1. amorphous SiO<sub>2</sub>/HfO<sub>2</sub> stack with an oxide layer whose cations are 50% cesium and 50% yttrium: ML-DFT (r2SCAN) (remark: a learned potential made the glass; this method failed a lab check; the HfO2 is largely crystalline) threshold voltage shift -1.211 V
2. InSn<sub>3</sub>S in Pnma, orthorhombic: ML-DFT (r2SCAN) bulk resistivity at room temperature 75 micro-ohm cm